Estimates, from a fitted model

ML-estimated hardness [GPa]:
MnIn | 2.21
Sn$_{5}$S$_{6}$ | 0.84
RhN | 13.7
Mn5SiAu2 | 4.99
CaYb$_{2}$Ge$_{2}$ | 3.44
tetragonal Nd$_{2}$BaO$_{4}$ (I4/mmm) | 5.9
Ti$_{3}$C$_{2}$ | 14.4
SrZrIn$_{3}$Ag$_{9}$Se$_{12}$ | 1.36
Ti$_{0.86}$Co$_{2}$Sn$_{2.14}$ | 7.0
NiGe$_{2}$N$_{4}$O$_{7}$ | 4.17
Nb3Sn0.81In0.09 | 5.8
Ta2PC | 9.7